Task: estimate the ML-r²SCAN result for Zn2SiSe (space group P4_2/ncm).
Answer: electronic permittivity by r2SCAN 10.8

Q: What does ML-HSE06 give for Ge3(AsO4)F3 (space group R3)?
A: The electronic permittivity is 2.79.

Task: estimate the ML-r²SCAN result for BaPdThSe3 (space group Cmcm).
Answer: electronic permittivity by r2SCAN 7.94

Task: estimate the ML-HSE06 result for Al2CuP4C3N13 (space group P21/m).
Answer: electronic permittivity 3.67

Task: estimate the ML-HSE06 result for Ca2Ta2O7 (space group Cmcm).
Answer: electronic permittivity 3.95

Q: What does ML-HSE06 give for NaU2IO8 (space group P2_1/c)?
A: The electronic permittivity is 4.03.

Task: estimate the ML-r²SCAN result for LiTlCl3 (space group Pnma).
Answer: electronic permittivity 3.87

Q: What does ML-HSE06, on the structure from r²SCAN give for Ga(NO2)(NO3)4 (space group C2)?
A: The electronic permittivity is 2.38.

Task: estimate the ML-HSE06 result for Sr6MnIn(BO3)6 (space group P-1).
Answer: electronic permittivity 3.09

Task: estimate the ML-PBEsol+U result for RbNbO3 (space group R-3c).
Answer: electronic permittivity 5.16

Q: What does ML-r²SCAN give for Sr2Ru3O8 (space group C2/m)?
A: The electronic permittivity is 6.61.

Task: estimate the ML-r²SCAN result for LiCaAlF6 (space group P321).
Answer: electronic permittivity 1.98

Q: What does ML-HSE06 give for LaTaO4 (space group I4_1/a)?
A: The electronic permittivity is 3.85.

Task: estimate the ML-HSE06, on the structure from r²SCAN+U result for GeCr3O9 (space group P4/ncc).
Answer: electronic permittivity 3.80

Q: What does ML-r²SCAN+U and HSE06 give for FeTi5Sn2O16 (space group C2/m)?
A: The electronic permittivity is 5.86.

Task: estimate the ML-HSE06 result for Li2CrF4 (space group C2/m).
Answer: electronic permittivity 2.07

Task: estimate the ML-r²SCAN result for Ca5O4F2 (space group Cm).
Answer: electronic permittivity by r2SCAN 3.06

Q: What does ML-r²SCAN give for V3Zn8AsN12 (space group P-1)?
A: The electronic permittivity is 7.54.

Q: What does ML-HSE06 give for K3Na2LiTeO6 (space group Cc)?
A: The electronic permittivity is 2.71.

Task: estimate the ML-HSE06 result for Ca23Zr4VO32 (space group R3).
Answer: electronic permittivity 3.39

Q: What does ML-r²SCAN give for Zr(AsO4)F (space group C2/m)?
A: The electronic permittivity by r2SCAN is 3.40.

Task: estimate the ML-HSE06 result for NaTbP4O12 (space group P2_1/c).
Answer: electronic permittivity 2.53

Task: estimate the ML-r²SCAN result for Tm3Mg3Sc3C3Se2S4 (space group C2/c).
Answer: electronic permittivity 8.9

Task: estimate the ML-HSE06 result for Ba2GeTe2S2 (space group P2_1/m).
Answer: electronic permittivity 5.79

Q: What does ML-r²SCAN give for Ca5OSe4 (space group I-4m2)?
A: The electronic permittivity is 4.59.

Task: estimate the ML-HSE06 result for Sc3LaO6 (space group Cmc2_1).
Answer: electronic permittivity 4.17

Q: What does ML-PBEsol+U give for Na5CoO2S (space group I4_1/amd)?
A: The electronic permittivity is 3.90.

Q: What does ML-r²SCAN give for Ca3Er2FeS2O5 (space group R3)?
A: The electronic permittivity by r2SCAN is 4.68.

Task: estimate the ML-r²SCAN+U and HSE06 result for Sc2CrPO6 (space group P2_1/m).
Answer: electronic permittivity 4.09

Q: What does ML-HSE06 give for CoWF6 (space group P-3m1)?
A: The electronic permittivity is 2.40.

Task: estimate the ML-r²SCAN and r²SCAN+rVV10 result for Ba2Ag2Se3 (space group C2/m).
Answer: electronic permittivity 6.54

Task: estimate the ML-r²SCAN+U and HSE06 result for SrMnGeO5 (space group C2/c).
Answer: electronic permittivity 4.59